Surrogate-model predictions

1. diamond-cubic germanium (Fd-3m), indium-magnesium pair (In_Ge–Mg_Ge): ML-hybrid DFT (HSE06) binding energy for (In_Ge-Mg_Ge)′′′ formed from In_Ge′ + Mg_Ge′′ (positive means attraction) -0.93 eV
2. zinc-blende GaSb (F-43m), interstitial F next to interstitial Fe: estimated hybrid DFT (HSE06) binding energy for Fermi level at the conduction band minimum (positive means attraction) 0.22 eV
3. wurtzite gallium mononitride (P63mc), magnesium-selenium pair (Mg_Ga–Se_N): surrogate hybrid DFT (HSE06) binding energy for neutral defects (positive means attraction) 3.69 eV
4. diamond cubic elemental silicon, palladium-nickel pair (Pd_Si–Ni_i): surrogate hybrid DFT (HSE06) binding energy for (Pd_Si-Ni_i)^{×} formed from Pd_Si^{×} + Ni_i^{×} (positive means attraction) 0.5 eV
5. h-boron nitride, rhenium-carbon pair (Re_B–C_i): ML-estimated hybrid DFT (HSE06) binding energy for Fermi level in the middle of the gap (positive means attraction) 3.11 eV
6. anatase (titanium(IV) oxide), carbon-magnesium pair (C_Ti–Mg_Ti): ML-hybrid DFT (HSE06) binding energy for Fermi level at the conduction band minimum (positive means attraction) 0.41 eV
7. zinc-blende InP (F-43m), interstitial Co next to interstitial In: ML-predicted hybrid DFT (HSE06) binding energy for (Co_i-In_i)^{••••} formed from Co_i^{•} + In_i^{•••} (positive means attraction) -0.87 eV
8. C (Fd-3m), Al on C's site next to interstitial Ni: ML-estimated hybrid DFT (HSE06) binding energy for (Al_C-Ni_i)^{•} formed from Al_C^{×} + Ni_i^{•} (positive means attraction) 1.96 eV